Approximate values: calculated results with some random noise added.

In the approximate r2SCAN description of Te substituting for Ge or Si at the interface between Si0.5Ge0.5 and the Ge(001) substrate (1.55×10¹⁴/cm²) (remark: the alloy is an ordered stand-in), the impurity energy in bulk Si0.5Ge0.5 relative to bulk germanium is about -0.30 eV.
The approximate HSE06 data give the impurity energy in bulk Si0.5Ge0.5 relative to bulk silicon for thallium occupying Ge or Si lattice sites at the interface of Si0.5Ge0.5 on (111)-oriented silicon (1.95×10¹⁴/cm²) (remark: the alloy is an ordered stand-in) as about -0.40 eV.
As for substitutional Se on the As site at the Al0.25Ga0.75As/GaAs(001) interface (1.56×10¹⁴/cm²), the E(dopant in Al0.25Ga0.75As) − E(dopant in GaAs) with approximate HSE06 comes out at about -0.03 eV.
The value we adopt for the approximate r2SCAN impurity energy in bulk GaP relative to bulk silicon of Cu as an interstitial at the interface of GaP on Si(001) (1.69×10¹⁴ per cm²) is about 0.7 eV.
At the approximate HSE06 level, the impurity energy in bulk Si0.5Ge0.5 relative to bulk germanium for Se substituting for Ge or Si at the interface between Si0.5Ge0.5 and the Ge(001) substrate (1.55×10¹⁴/cm²) (remark: the alloy is an ordered stand-in) is -0.26 eV.
The table lists the approximate HSE06 E(dopant in In0.25Ga0.75N) − E(dopant in GaN) for Cd replacing Ga or In at the interface of In0.25Ga0.75N grown on GaN(0001) (2.85×10¹⁴/cm²) (remark: a nearly equal site gives another shift) as about -0.29 eV.
Approximate r2SCAN predicts the impurity energy in bulk Si0.75Ge0.25 relative to bulk silicon for In in place of Ge or Si at the interface of Si0.75Ge0.25 on Si(110) (1.19×10¹⁴ per cm²) (remark: the alloy is an ordered stand-in) to be about -0.20 eV.
